Machine-learning estimates, not calculations

We ran ML-r2SCAN+rVV10 on HoTl(111) (Pm-3m) grown on Cr₃C(010) (Pnma) and found that its ideal work of separation (W_sep) is 3.61 J m⁻².

When Ir(111) (Fm-3m) grown on GaN(10-10) (P6₃mc) is calculated with ML-r2SCAN+rVV10 (remark: this method failed a lab check: work of separation), the ideal work of separation (W_sep) is 2.58 J m⁻².